These calculated values have been blurred a little, so none is exact

ferroelectric orthorhombic HfO2, empty Hf lattice site with one F atom in place of a host O atom as its nearest neighbour; approximate HSE06 (remark: the host may rearrange around F_O–v_Hf(0); F_O–v_Hf can rearrange into a lower defect; v_Hf(0) can rearrange into a lower defect; the host may rearrange around v_Hf(0); v_Hf can rearrange into a lower defect); binding energy in the neutral charge state 4.43 eV